{"compound": "amorphous Ba56Mg23Zr21 oxide", "method": "ML-r²SCAN+rVV10", "remark": "a learned potential made the glass", "formation energy [eV per atom]": -3.14}
{"compound": "a-La37.4Y7.7O29.7N25.3", "method": "ML-r²SCAN+rVV10", "remark": "a learned potential made the glass", "formation energy [eV per atom]": -2.54}
{"compound": "a-Si36.8Mg3.6O24.4N35.2", "method": "ML-r²SCAN+rVV10", "remark": "a learned potential made the glass", "formation energy [eV per atom]": -1.76}
{"compound": "a-Nb24Si5.3O70.7", "method": "ML-r²SCAN+rVV10", "remark": "a learned potential made the glass", "formation energy [eV per atom]": -2.85}
{"compound": "amorphous Fe61Co36Nb3", "method": "ML-r²SCAN", "remark": "a learned potential made the glass", "formation energy [eV per atom]": 0.07}
{"compound": "amorphous indium-germanium-selenium (10 at.% In, 35 at.% Ge and 55 at.% Se)", "method": "ML-r²SCAN+rVV10", "remark": "a learned potential made the glass", "formation energy [eV per atom]": -0.25}
{"compound": "a-Ta19.3Hf6.3Ti4.5O69.9", "method": "ML-r²SCAN+rVV10", "remark": "a learned potential made the glass", "formation energy [eV per atom]": -3.20}
{"compound": "amorphous Nb0.58Y0.27B0.15O2.08", "method": "ML-r²SCAN+rVV10", "remark": "a learned potential made the glass", "formation energy [eV per atom]": -3.08}
{"compound": "a-Zr27Al7.6O65.4", "method": "ML-r²SCAN+rVV10", "remark": "a learned potential made the glass", "formation energy [eV per atom]": -3.57}
{"compound": "amorphous Si70Zr15Zn15 oxynitride with 44% N", "method": "ML-r²SCAN+rVV10", "remark": "a learned potential made the glass", "formation energy [eV per atom]": -2.04}
{"compound": "amorphous tungsten-silicon-boron-nitrogen (8 at.% W, 9 at.% Si, 45 at.% B and 38 at.% N, 1.638 g/cc)", "method": "ML-r²SCAN+rVV10", "remark": "a learned potential made the glass", "formation energy [eV per atom]": -0.63}
{"compound": "amorphous Si6Ge5Se89", "method": "ML-r²SCAN+rVV10", "remark": "a learned potential made the glass", "formation energy [eV per atom]": -0.04}
{"compound": "amorphous germanium-arsenic-selenium (53 at.% Ge, 28 at.% As and 19 at.% Se)", "method": "ML-r²SCAN+rVV10", "remark": "a learned potential made the glass", "formation energy [eV per atom]": 0.04}
{"compound": "amorphous Sr55Nb45 oxide", "method": "ML-r²SCAN+rVV10", "remark": "a learned potential made the glass", "formation energy [eV per atom]": -3.14}
{"compound": "amorphous Zn65Hf35 oxide", "method": "ML-r²SCAN+rVV10", "remark": "a learned potential made the glass", "formation energy [eV per atom]": -2.48}
{"compound": "amorphous Mo66B12Zn9Al13", "method": "ML-r²SCAN", "remark": "a learned potential made the glass", "formation energy [eV per atom]": 0.10}